Machine-learning estimates, not calculations

4H-SiC, defect pair of Ga at the C position and Bi at the C position; ML-estimated hybrid DFT (HSE06); E_bind (positive means attraction) for Bi_C′ + Ga_C′ -> (Bi_C-Ga_C)′′ -0.11 eV
monoclinic HfO2 in P21/c, P on Hf's site next to Zr on Hf's site; surrogate hybrid DFT (HSE06); E_bind (positive means attraction) for P_Hf′′′ + Zr_Hf× -> (P_Hf-Zr_Hf)′′′ 0.12 eV